At the ML-HSE06 + spin-orbit coupling level, the In0.9375Ga0.0625P–Al0.5625Ga0.4375As0.375Sb0.625 heterointerface (substrate: InP(001)) (remark: this method failed a lab check) shows a CBM of Al0.5625Ga0.4375As0.375Sb0.625 relative to In0.9375Ga0.0625P of 0.74 eV.

At the ML-r²SCAN level, MgMnGe (P4/nmm) shows an orientation-averaged linear expansion coefficient α(300 K) of 16.2 ppm/°C.

According to ML-r²SCAN, the (Zn_Ge + Ge_Zn) defect complex in ZnMgGe (F-43m, No. 216) (charge: 0) has an antisite pair formation energy (nearby sites) of 1.40 eV.

At the ML-r2SCAN with HSE06's shift level, amorphous Ga35Se7S58 (remark: a learned potential made the glass; this method failed a lab check) shows a predicted optical band gap E_g from the Tauc plot of 2.46 eV.

According to ML-r2SCAN+rVV10, glassy Zn0.38Si0.33W0.16Sn0.13Ox (remark: a learned potential made the glass) has a Young's modulus E of 70 GPa.

At the ML model of the study of adsorption in HSE06 (starting from r2SCAN's structures) level, the (111) face of Ag2Y2Si3 (Cmcm, No. 63) shows a chlorine adsorption energy calculated with the HSE06 hybrid functional of -2.03 eV.

According to ML-r2SCAN with HSE06's shift, glassy Ge–Si–Te–Se (14 at.% Ge, 21 at.% Si, 61 at.% Te and 4 at.% Se) (remark: a learned potential made the glass; this method failed a lab check) has a predicted optical band gap E_g from the Tauc plot of 0.86 eV.

At the ML-r²SCAN level, AlMo/a-ZrO2, interfacial oxygen 4.5 nm⁻² (remark: a learned potential made the glass; this method failed a lab check) shows an EWF of 3.87 eV.

According to ML-r2SCAN with HSE06 band edges, a Zn substitutional on Ca in alpha-CaSiN2 (in the growth limit that most favours this defect) (remark: further charges may be stable) has an E_form (E_F at midgap) of 1.11 eV.

At the ML-HSE06 + spin-orbit coupling level, In0.3125Ga0.6875P/AlAs0.1875P0.8125 on GaAs(001) (remark: this method failed a lab check) shows a VBM of In0.3125Ga0.6875P relative to AlAs0.1875P0.8125 of 0.41 eV.

According to ML-r2SCAN+D3, glassy Ga–Si–As–Se (25 at.% Ga, 16 at.% Si, 27 at.% As and 32 at.% Se) (remark: a learned potential made the glass) has a per-atom formation energy of -0.31 eV per atom.

According to ML-r²SCAN, the (112) face of Pt16Ag3Ni3YLa (P-4m2, No. 115) has an E_surf of 1.62 J/m^2.